Estimates, from a fitted model

For each compound: ML-estimated forbidden gap [eV]; ML-estimated room-temperature thermal conductivity [W/mK]; ML-estimated point of fusion [K]; ML-estimated Young's modulus [gigapascals]
CuInSe0.66S1.34 1.28, 3.76, 1267, 66
Ba3Sn1.1Bi1.9Se8 0.98, 0.412, 1242, 50.0
Sb2Se1.8Te1.2 0.38, 0.92, 889, 45.1
Hg3Sb2O2Br8 2.89, 0.337, 546, 21.7
LiPNb2S10 1.70, 1.76, 955, 33.5
Ba5C2N6 2.75, 1.93, 1364, 47.0
V2LaYbO8 3.39, 3.57, 1993, 127
Sr4Ta0.1SbP0.9O 1.43, 1.09, 1682, 76
CsNb3Se2O12 3.48, 1.57, 1203, 83
monoclinic IrMnBi2O6 (No. 14) 0.65, 2.44, 1290, 119
Sb2PdSe4O12 2.52, 3.59, 886, 60
CsCr5S7.95Se0.05 1.15, 1.82, 1637, 98
GaTb4AsS9 2.29, 0.94, 1465, 83
HgBe3B6H25 6.10, 2.84, 409, 16.9
Hf0.4Zr0.6O2 5.20, 5.6, 2814, 255
K2Pt0.7Pd0.3Cl6 1.86, 0.93, 707, 20.4
Y2K2As2Se9 1.69, 0.91, 974, 30.5
rhombohedral SmCuCl2 (No. 166) 1.76, 2.69, 992, 51
Cs3Bi1.65Sb0.35Br9 2.51, 0.233, 964, 18.0
Cd0.784Zn0.016In2.1Ag0.1Te4 1.03, 1.07, 1018, 36.3
SrLaMgTa0.75Nb0.25O6 4.21, 2.16, 2210, 201
PrH3 2.20, 4.58, 1357, 112
CuIn2RbSe4 1.37, 0.92, 1053, 36.8
Ga2Se2S 2.48, 1.93, 1264, 58
V5.4P0.6O13 (Fmmm) 1.39, 2.73, 1355, 117
K3B2Cl9 6.09, 0.84, 485, 12.6
Cu2SnI4 1.82, 0.77, 654, 24.1
Rb2SnI5.12Cl0.88 1.43, 0.392, 680, 12.9
PdHf2O6 2.13, 7.6, 2104, 245
VTmS4 1.41, 2.24, 1453, 60
Ba2CoMo0.4W0.6O6 2.12, 2.39, 1902, 158
RbFSe6 1.95, 0.64, 589, 21.4